A machine-learned model estimated all of the following values to approximate the stated functional; they are not calculations or measurements. Some random noise has been added.

ML-r2SCAN meta-GGA relaxed work of separation (impurity left on the energetically preferred surface) for Ni(111) deposited over H at a coverage of 0.40 ML on tetragonal zirconia-type ZrO2(001) (remark: not checked against measurements): 0.6 J/m^2.
For the Bi(0001)/MoN-terminated MoN(11-20) interface after the addition of 1.14 ML of C (remark: this method has passed no lab check, and failed one on pairs that react), the film-substrate work of separation (including relaxation, with the impurity remaining on the surface where it is more stable) expected from ML-r2SCAN+rVV10 is 0.8 J/m^2.
What does ML-r2SCAN meta-GGA give for the film-substrate work of separation (including relaxation, with the impurity remaining on the surface where it is more stable) of an overlayer of Ti(0001) on ZnF2(100) with 6.8 atoms of C per square nanometre at the buried interface (remark: not checked against measurements)? 2.4 J/m^2.
ML-r2SCAN meta-GGA relaxed separation energy per unit area for an overlayer of Bi(0001) on ZnO(10-10) with Si impurities at 1.3e15 cm⁻² at the buried interface (remark: not checked against measurements): 0.6 J/m^2.
Based on ML-r2SCAN+rVV10, the relaxed separation energy per unit area for the Sn(100)-on-Ta2O5(100) interface carrying N at 1 monolayer coverage (remark: this method failed a lab check: a work of adhesion's change between two substrates) is estimated at about 0.6 J/m^2.
Using ML-r2SCAN meta-GGA, we find that the relaxed separation energy per unit area for TiB(101) covered first with Cl at a coverage of 3/4 ML and then with Cr(110) (remark: not checked against measurements) is 1.86 J/m^2.
With exchange and correlation described by ML-r2SCAN meta-GGA, the relaxed separation energy per unit area for the Nb(110)/tetragonal zirconia-type ZrO2(101) stack with N at an areal density of 5.9 nm^-2 between the layers (remark: not checked against measurements) is 1.8 J/m^2.
The ML-r2SCAN+rVV10 result for the relaxed interfacial work of separation of the Pt(111)-on-rutile-type GeO2(101) interface carrying B impurities at 9.7e14 cm⁻² (remark: this method failed a lab check: a work of adhesion's change between two substrates) is about 2.83 J/m^2.
We report the ML-r2SCAN+rVV10 work of separation for the Ga(010)/Sr-terminated SrVO3(001) boundary decorated with an amount of S equivalent to 3/4 ML (remark: this method has passed no lab check, and failed one on pairs that react) as about 0.8 J/m^2.
In the case of Ru(0001) deposited over 3.1e14 S atoms per square centimetre on baddeleyite-type HfO2(111) (remark: not checked against measurements), the impurity-modified work of separation from ML-r2SCAN meta-GGA is about 0.2 J/m^2.
ML-r2SCAN meta-GGA interfacial work of separation (both surfaces relaxed, impurity retained by the one that binds it more strongly) for the Sb(0001)/MgTiO3(10-14) boundary decorated with 4.0e14 atoms/cm² of C (remark: not checked against measurements): about 0.06 J/m^2.
Within ML-r2SCAN meta-GGA, the relaxed separation work for PtSi(111) coated with TiN(001), with 4.5 B atoms per square nanometre at the boundary (remark: not checked against measurements) comes to 1.3 J/m^2.
Density functional theory with ML-r2SCAN+rVV10 puts the work of separation for Au(001) on polar orthorhombic hafnia-type ZrO2(210) with Zr impurities at 2.6e14 cm⁻² where the two meet (remark: this method failed a lab check: a work of adhesion's change between two substrates) at 1.9 J/m^2.
As for the CuAu(101)/WSi2(101) stack with 4.6 C atoms per square nanometre between the layers (remark: not checked against measurements), the film-substrate work of separation (including relaxation, with the impurity remaining on the surface where it is more stable) with ML-r2SCAN meta-GGA comes out at 1.7 J/m^2.
Estimated work of separation (relaxed separated slabs minus the joined interface, per unit area, with the impurity on its preferred side) for Bi(0001) on GaN(10-10) with Cl impurities at 9.1e14 cm⁻² trapped beneath the film (remark: not checked against measurements) (ML-r2SCAN meta-GGA): 0.6 J/m^2.
The ML-r2SCAN meta-GGA work of separation after relaxation for the interface between Ag(001) and WSi2(001) containing 1.18 ML of S (remark: not checked against measurements) is 0.5 J/m^2.
Turning to Rh(111) bonded to baddeleyite-type ZrO2(-111) with H impurities at 1.1e15 cm⁻² in between (remark: this method failed a lab check: a work of adhesion's change between two substrates), the ML-r2SCAN+rVV10 relaxed film-substrate work of separation amounts to about 0.7 J/m^2.
In the case of Rh(111) deposited over 9.0e14 atoms/cm² of C on WO3(010) (remark: not checked against measurements), the relaxed film-substrate work of separation from ML-r2SCAN meta-GGA is 0.7 J/m^2.
